Task: estimate the ML-r²SCAN result for La2SbSe (R-3m).
Answer: energy of cohesion 5.16 eV per atom

Q: What does ML-HSE give for Sr2V2OSe2F2 (I4/mmm)?
A: The electronic polarizability volume is 19.2 Å³ per formula unit.

Task: estimate the ML-r²SCAN result for Cs2Cr(PaO3)5 (P3121).
Answer: electron effective mass along the c axis 17.9 m_0

Task: estimate the ML-r²SCAN result for ordered Ba0.5Sr0.5AlGa2Zn (Pmma).
Answer: figure of merit ρ_0λ 20.9 ×10⁻¹⁶ Ω m²

Q: What does ML-r²SCAN give for SrLaAuZn (P4mm)?
A: The N(E_F) is 0.64 per eV per atom.

Q: What does ML-r2SCAN+rVV10 give for La9Te5P2Se3 (Cmme)?
A: The longitudinal wave velocity is 4.20 km s⁻¹.

Q: What does ML-r²SCAN give for Rh3Pt8Cu2 (P-1)?
A: The elastic stiffness C13 is 171 GPa.

Task: estimate the ML-r2SCAN+U result for Mg2Co7Ni2Ag4F7 (Imm2).
Answer: figure of merit ρλ along the optimal transport axis 21.3 ×10⁻¹⁶ Ω m²